# Surrogate-model predictions for real and hypothetical materials

Q: What does ML-r2SCAN+rVV10 give for NaYHg (I4/mmm)?
A: The total magnetic moment per atom is 0.001 μ_B/atom.

Q: What does ML-r2SCAN+rVV10 and r2SCAN give for GaB4Sb5 (Imm2)?
A: The maximum longitudinal piezoelectric coefficient e_33* is 0.27 C/m².

Task: estimate the ML-r2SCAN+U result for cobalt pyroarsenate (P2_1/c) (300 K).
Answer: phonon frequency at which cumulative κ_lat reaches 90% of the total 179 cm^-1

Q: What does ML-r2SCAN give for the (11-20) surface of Na3NSeO3 (R3c)?
A: The directionally averaged tensile surface stress is 0.12 N/m.

Task: estimate the ML-r2SCAN result for MnIr3Al4 (Pmmm).
Answer: ε_1 at 633 nm 1.4

Task: estimate the ML-r2SCAN result for YTl6Pt4Au (P2_1).
Answer: Fermi velocity v_F (rms) 5.05 ×10⁵ m/s

Q: What does ML-r2SCAN give for DyHfO3Cl (C2/m) (300 K)?
A: The phonon frequency at which cumulative κ_lat reaches 90% of the total is 234 cm^-1.

Q: What does ML-r2SCAN+rVV10 give for Fr2Ni3S4 (Fmmm)?
A: The incompressibility K is 26 GPa.

Task: estimate the ML-r2SCAN+rVV10 result for BaZr2Bi2 (I4/mmm).
Answer: E-modulus 60 GPa

Q: What does ML-r2SCAN give for Sr3NdRhO6 (P-1) (300 K)?
A: The isochoric volumetric heat capacity is 2.35 MJ/(m³ K).

Task: estimate the ML-r2SCAN result for LaAlOSe2 (Pca2_1).
Answer: magnitude of d_h 1.64 pC/N

Q: What does ML-r2SCAN+rVV10 give for the In(101)–Pt-ended PtCoO2(0001) (delafossite structure) interface (remark: this method failed a lab check)?
A: The min(W_sep, 2γ_metal) is 1.10 J m-2.

Q: What does ML-r2SCAN+U give for MnSnVF6 (Pna2_1)?
A: The magnon bandwidth is 4.6 meV.

Task: estimate the ML-r2SCAN+U result for Ba2NiCoFe2F14 (C2/c).
Answer: electron density-of-states effective mass 23.2 m_e

Task: estimate the ML-r2SCAN+rVV10 result for C7H7ClCuNO (P-1).
Answer: average volume per atom 10.03 A^3/atom

Q: What does ML-r2SCAN give for PtAu2Ga6 (Immm)?
A: The visible light transmission (VLT) through a 10 nm film is 31.6 %.